Approximate values from a learned model for known or invented materials

orthorhombic MnO4Pt in Pnc2, No. 30, for T = 300 K by ML-r2SCAN+U → lattice thermal conductivity κ_l in the absence of isotopic disorder 40 W m⁻¹ K⁻¹
tetragonal Al3CrMgS7 in P4/nnc, No. 126, carriers: holes by ML-HSE06 with spin-orbit coupling where it matters, averaged at 300 K, over all directions → direction-averaged hole mass from HSE06 2.56 m₀
tetragonal AcCoOP in P4/nmm, No. 129 by ML-DFT-PBEsol → intrinsic resistivity at 300 K 28.5 uOhm cm
monoclinic LaO6RaV2 in C2/c, No. 15 by ML-r2SCAN+U → formation energy -2.99 eV atom⁻¹
hexagonal AlTiZn in P-6m2, No. 187 by ML-DFT (r2SCAN) → formation energy -0.35 eV atom⁻¹
orthorhombic AlSbTeZn in Pca2_1, No. 29 by ML-DFT (r2SCAN) → bulk modulus 51.4 GPa
a-Ti0.66Hf0.34O2 by ML-r2SCAN+rVV10 (remark: a learned potential made the glass) → E 132 GPa
trigonal Ba3S5Zr in P-3, No. 147 by ML-r2SCAN+rVV10 (remark: without LO-TO splitting) → top zone-centre optical mode 361 cm⁻¹
a-Ga0.4Te0.49Se0.11 by ML-r2SCAN with HSE06's shift (remark: a learned potential made the glass; this method failed a lab check) → estimated Tauc-plot optical bandgap 1.07 eV
rhombohedral C12H30TaCsN6O6 in R-3, No. 148 by ML-r2SCAN+rVV10 → CBM effective mass 17.4 m₀
monoclinic F9Nb7NiO21Zn7 in C2/m, No. 12 by ML-r2SCAN+U (remark: without LO-TO splitting) → top zone-centre optical mode 867 cm⁻¹
GaAs(110) [F-43m]/ZnS(110) [F-43m] heterojunction by ML-r2SCAN+rVV10 with HSE06 band edges → ΔE_v (GaAs relative to ZnS) 1.62 eV
orthorhombic germanium telluride in Pnma, No. 62, migration of the Te vacancy, ion charge: -2, path: the easiest by ML-HSE06 on a learned potential's paths → barrier height for migration 0.51 eV
a-Si0.51B0.22Ca0.22Al0.05O1.645 by ML-r2SCAN with HSE06's shift (remark: a learned potential made the glass; this method failed a lab check) → estimated Tauc-plot optical bandgap 6.90 eV
Cs5AgPoO2 in P4/mmm by ML-r2SCAN+rVV10 → modulus of rigidity (G) 7.9 GPa
KBr(100) [Fm-3m]/RbLuSe2(0001) [R-3m] heterojunction by ML-r2SCAN+rVV10 with HSE06 band edges → ΔE_v (KBr relative to RbLuSe2) -4.01 eV
a-Hf0.35Ge0.02Sb0.03Se0.6 by ML-r2SCAN+rVV10 (remark: a learned potential made the glass) → E 55 GPa
tetragonal Li5Se2 in I4/mmm, No. 139 by ML-DFT-PBEsol → estimated E_gap 0.00 eV
Ga0.4375In0.5625As/InP0.25As0.75 heterojunction (substrate: GaAs(001)) by ML-HSE06 + spin-orbit coupling (remark: this method failed a lab check) → ΔE_v (In0.5625Ga0.4375As relative to InAs0.75P0.25) -0.01 eV
BaV6O11 in Cmc21 by ML-r2SCAN+U → CBM effective mass 7.5 m₀
monoclinic Hf4PPt2Sb in Pm, No. 6 by ML-DFT (r2SCAN) → plasma frequency 2.93 eV
monoclinic gadolinium zirconate in C2/m, No. 12, (001) surface plane by ML-DFT (r2SCAN) → IP 5.84 eV
orthorhombic Ca3O4Pb in Pmm2, No. 25, migration of the Ca vacancy, ion charge: 2, path: the easiest by ML-HSE06 on a learned potential's paths → barrier height for migration 1.43 eV
rhombohedral AlInSc3 in R-3, No. 148, migration of the In vacancy, path: the easiest by ML-r2SCAN on a learned potential's paths → barrier height for migration 1.19 eV
amorphous Zr38Cu37Nb25 oxide by ML-r2SCAN with HSE06's shift (remark: a learned potential made the glass; this method failed a lab check) → estimated Tauc-plot optical bandgap 4.01 eV
Ga0.4375In0.5625As/Mg0.8125Hg0.1875S heterojunction (substrate: In0.875Al0.125P(001)) by ML-HSE06 + spin-orbit coupling (remark: this method failed a lab check) → ΔE_c (Hg0.1875Mg0.8125S relative to In0.5625Ga0.4375As) 0.55 eV
monoclinic GaMg5 in C2/m, No. 12, (13-3) surface plane by ML-DFT (r2SCAN) → surface energy σ 0.68 J m⁻²
orthorhombic N5NbSr5 in Pbcm, No. 57 by ML-DFT (r2SCAN) → modulus of rigidity (G) 37.7 GPa
SrO(100) [Fm-3m]/TiO2(100) [P4_2/mnm] heterojunction by ML-r2SCAN+rVV10 with HSE06 band edges → ΔE_v (SrO relative to TiO2) 2.24 eV
orthorhombic Be3Bi2Ca6I18Mg3 in I222, No. 23 by ML-r2SCAN+rVV10 → hole eff. mass 2.21 m₀
monoclinic Ca4Cl10KRb in C2/m, No. 12 by ML-r2SCAN+rVV10 → formation energy -2.68 eV atom⁻¹
C16H16BrNO in P21 by ML-r2SCAN+rVV10 → modulus of rigidity (G) 4.88 GPa